Calculated results with some random noise added

Q: What does approximate HSE06 give for a defect pair of an O-site vacancy and a Hf-site vacancy in HfO2 in Pca21, no. 29 (remark: v_Hf–v_O(-4) may not be converged)?
A: The (3−/4−) transition level above the valence band is 4.9 eV.